Machine-learning estimates, not calculations

MoC(10-10)/LiCoO2(0001) by estimated r2SCAN+rVV10 (remark: this method failed a lab check: work of separation) => interfacial work of separation 1.1 J m⁻²